non-crystalline GaZnSe (atomic ratio Ga:Zn:Se = 14:11:75)
functional: ML-r²SCAN
remark: a learned potential made the glass
static dielectric constant: 11

(100) Y2Ge2O7 surface in No. 62, from the bulk band edges
functional: ML-r²SCAN
ionization energy: 7.8 eV

amorphous Hf74Al20Zr6 oxide
functional: ML-r²SCAN with HSE06's shift
remark: a learned potential made the glass; this method failed a lab check
estimated Tauc gap: 5.5 eV

InIr2Te3 in No. 164, paired Ir-on-In and In-on-Ir antisites, charge: 0
functional: ML-r²SCAN
energy to exchange two nearby atoms: 2.6 eV

CuSnO(CrO4) in No. 15
functional: ML-r²SCAN
plasma frequency: 0.7 eV

InP/Ge0.96875Sn0.03125 on Ge(110)
functional: ML-HSE06 with spin–orbit coupling
remark: this method failed a lab check
hole barrier from the first layer into the second: -0.8 eV

Rh5AuSb2 in No. 141
functional: ML-GGA-PBEsol
bulk modulus: 209 GPa

Ba4TaFe2SbO12 in No. 2
functional: ML-r²SCAN+U
remark: without LO-TO splitting
highest zone-center phonon frequency: 787 cm-1

non-crystalline Zn20.1Sn18.9In1.2O59.8
functional: ML-r²SCAN+rVV10
remark: a learned potential made the glass
density: 6.3 g/cm³

HfTiBi2 in No. 129
functional: ML-r²SCAN
phonon-limited resistivity at 300 K: 34 μΩ cm

KLiBeO2 in No. 15, Ag_Li center
functional: ML-r²SCAN with HSE06 band edges
remark: further charges may be stable
transition level above valence band (0/-1): 5.4 eV

(001) LaBTeO5 surface in No. 61
functional: ML-r²SCAN
surface energy: 0.5 J/m2

chalcopyrite MgGeP2, Vac_P center
functional: ML-DD-RSH-CAM
remark: further charges may be stable
transition level above valence band (+1/0): 0.8 eV

InAs/In0.25Al0.75As0.875Sb0.125 heterojunction grown on GaSb(110)
functional: ML-HSE06 with spin–orbit coupling
remark: this method failed a lab check
electron barrier from the first layer into the second: 0.7 eV

Zr in Mo at 700 K
functional: ML-r²SCAN
free energy of segregation to grain boundaries: -0.6 eV

(011) Ca6Y12Mo2O23 surface in No. 2
functional: ML-r²SCAN
surface energy: 1.1 J/m2

VNi2Ga/Ge(110) Schottky contact
functional: ML-r²SCAN
interface energy: 0.6 J/m²

omega-phase Ti, copper dissolved at low concentration
functional: ML-r²SCAN
heat of solution from its element: 0.4 eV

RbBBr3 in No. 58
functional: ML-HSE
estimated band gap: 5.3 eV

CaAs4O11 in No. 155
functional: ML-r²SCAN
bulk modulus: 135 GPa

YNbS4 in No. 88, H_i center, in the growth that favours it most
functional: ML-r²SCAN with HSE06 band edges
remark: further charges may be stable
formation energy with Fermi level in mid gap: 1.1 eV

non-crystalline InSiAsSe (atomic ratio In:Si:As:Se = 31:16:24:29)
functional: ML-r²SCAN with HSE06's shift
remark: a learned potential made the glass; this method failed a lab check
estimated Tauc gap: 0.9 eV

hexagonal CuAlO2(10-10) deposited on trigonal SnS2(0001)
functional: ML-r²SCAN+rVV10 with HSE06 band edges
valence offset (film less substrate): 1.0 eV

InSiAs in No. 44, H_i center
functional: an ML model of the study of a defect (r²SCAN+rVV10, against HSE06's band edges)
remark: further charges may be stable
defect's formation energy in mid-gap, under the growth that favours it: 1.6 eV